Calculated results with some random noise added

crystal; space group; case; theory; remark; result
3C-carborundum; -; interstitial lanthanum (La_{i}) diffusion, +3 charge state; approximate r2SCAN meta-GGA; -; E_m (3D) 3.09 eV
α-quartz silicon dioxide; -; oxygen–phosphorus complex (O_{i}–P_{Si}); approximate HSE06 hybrid DFT; -; (1+/0) defect level below the bottom of the conduction band 5.35 eV
GaN; P63mc; B migration by the interstitial mechanism, wurtzite, charge +1; approximate r2SCAN meta-GGA; -; E_mig within the (0 0 1) plane 0.97 eV
monoclinic ordered Hf0.5Zr0.5O2; Pc; strontium–fluorine complex (Sr_{Hf}–F_{O}), ordered alloy; approximate HSE06 hybrid DFT; -; pairing energy (energy cost of separating the pair) for neutral defects 4.42 eV
polar orthorhombic hafnium dioxide; -; vacancy-assisted diffusion of substitutional strontium on hafnium sites, -6 charge state; approximate HSE06 hybrid DFT; -; migration barrier along [0 0 1] 2.89 eV
zircon-type ZrSiO4; -; interstitial iron (Fe_{i}) diffusion, +3 charge state, unpaired electrons: 5; approximate r2SCAN meta-GGA; -; migration barrier along [0 0 1] 0.54 eV
monoclinic ZrO2; P21/c; Al on Zr's site next to Si on Zr's site; approximate HSE06 hybrid DFT; "the host may rearrange around Al_Zr–Si_Zr(+1); the host may rearrange around Al_Zr–Si_Zr(+2)"; (2+/1+) defect level below the bottom of the conduction band 4.49 eV
wurtzite aluminium nitride; P63mc; hafnium–beryllium complex (Hf_{Al}–Be_{Al}); approximate HSE06 hybrid DFT; -; pairing energy (energy cost of separating the pair) for Be_{Al}^1- + Hf_{Al}^1+ → (Be_{Al}–Hf_{Al})^0 0.49 eV
corundum (aluminium oxide); -; nitrogen–hafnium complex (N_{O}–Hf_{Al}); approximate HSE06 hybrid DFT; -; pairing energy (energy cost of separating the pair) for Hf_{Al}^0 + N_{O}^1- → (Hf_{Al}–N_{O})^1- 0.21 eV